Estimates only: a machine-learned model predicted what each named method would give, and no value below is a calculation or measurement. Some random noise has been added.

The ML-estimated r2SCAN functional places the segregation energy (dopant energy at the best interface site minus that inside the semiconductor) for the Cl interstitial at the interface that Ge(111) forms with Hf5Si3 (Mn5Si3 type) (remark: an idealized interface) at about -3.83 eV.
Estimated bulk-to-interface segregation energy for Mg at a site normally held by Si at the interface of Si(001) with an overlayer of HfN (remark: an idealized interface) (ML-estimated r2SCAN): -3.3 eV.
Q: What is the ML-estimated HSE06 neutral binding energy (referenced to the two isolated neutral defects, positive if pairing is favoured) for the 1NN complex of P occupying one N site with Bi occupying one O site in orthorhombic Si2N2O? A: -0.08 eV.
As for ZrSiO4 containing a single Ti interstitial and the Cu_i defect as nearest neighbours, the defect binding energy (pair and separate parts all uncharged, positive means bound) with ML-estimated HSE06 comes out at -0.5 eV.
The value we adopt for the ML-estimated HSE06 binding energy (separated minus paired, all defects neutral) of Cd occupying one Ga site immediately neighbouring Al occupying one Ga site in zinc-blende GaSb is 0.5 eV.
At the ML-estimated HSE06 level, the defect-pair binding energy (all species neutral, positive for attraction) for a complex of interstitial Mn and the Mn-on-Si substitution at nearest-neighbour separation in SiGe, ordered as zinc blende (the real alloy is random) is about 2.5 eV.
Within the ML-estimated r2SCAN approximation, the segregation energy per atom (most stable interface position minus a position inside the semiconductor) for an interface between Yb and Ge(111) containing one Ta atom in an interstitial position (remark: an idealized interface) takes the value -2.0 eV.
The ML-estimated HSE06 functional places the pair binding energy for a single H interstitial immediately neighbouring one Ti atom in an interstitial position in bixbyite Y2O3 (remark: all defects neutral) at about 2.3 eV.
Modelling substitutional Mg at the Sc/SiGe(001) interface (remark: an idealized interface) with ML-estimated r2SCAN, one finds that the segregation energy (best interface site versus semiconductor bulk, negative values favour pile-up) is -1.7 eV.
We consider Ga2O3 with an extra Hf atom between lattice sites sitting right next to Ag on the Ga sublattice, for which the ML-estimated HSE06 binding energy (energy released when two neutral defects form a neutral pair) is 6.5 eV.
Evaluating the total complex binding energy (summed formation energies of the neutral constituents minus that of the neutral cluster) for a vacancy whose nearest neighbours include three As and one Bi in Ge (Fd-3m) with ML-estimated HSE06 gives about 6.3 eV.
At the ML-estimated r2SCAN level, the film-substrate work of separation (including relaxation, with the impurity remaining on the surface where it is more stable) for the Ni(111)/Y2SiO5(-111) (X2 oxyorthosilicate structure) interface with 0.31 ML of H (remark: not checked against measurements) is 1.04 J/m2.
